Estimates, from a fitted model

For each compound: ML-estimated band gap [electron volts]; ML-estimated thermal conductivity [W/(m K)]; ML-estimated Debye characteristic temperature [K]
Bi1.81Sb0.19YO4Cl (space group P4/mmm) | 2.36 1.7 299
HfSiTe4 (space group Cmc21) | 0.81 1.1 176
orthorhombic VCa2NO4 (space group No. 57) | 2.87 2.7 441
Li2.85Ag0.15LaAs2 | 0.91 2.4 350
AgIn3Sb2Te2 | 0.28 1.6 179
CBr3.68Cl0.32 | 3.72 1.0 128
NaP0.94In0.06O3 | 6.08 2.1 452
Zn0.92Ni0.08S | 2.91 5.0 328
Ca3FeIr2O9 | 0.45 3.2 409
CdBiS2F | 1.44 1.0 210
NiGa12O19 | 4.48 6.7 561
KCe4.2La0.8C2Cl10 | 2.67 1.0 226
AsS0.95Li0.05 | 2.22 1.6 177
HgBaSiS4 | 3.36 0.68 208
monoclinic V2ScNaO7 (space group No. 5) | 2.92 2.7 425
Ge0.12TePb0.88 | 0.29 1.4 171
rhombohedral CsLa0.9Nd0.1S2 (space group No. 166) | 3.58 1.2 223
Zn2.4Mg0.6N2 | 1.69 6.7 471
La0.25Gd0.75BS3 | 2.92 1.4 298
Ge0.2Si0.8C | 2.84 130 996
monoclinic CsHSe (space group No. 11) | 3.69 1.0 126
trigonal HfS0.92Se1.08 (space group No. 164) | 1.49 5.8 208
MgRu2O4 | 0.91 9 441
TiAu4Se4O4 | 1.01 1.2 187